Zr (0001) bonded to BiOCl (001) by ML-r²SCAN+rVV10 with HSE06 band edges => n-type Schottky barrier height 0.30 eV
Pb (001) bonded to WO3 (001) by ML-r²SCAN+rVV10 with HSE06 band edges => n-type Schottky barrier height 0.26 eV